Surrogate-model predictions

## Nb8TlC4 (C2/m)
ML-r²SCAN results
rigidity modulus: 88 GPa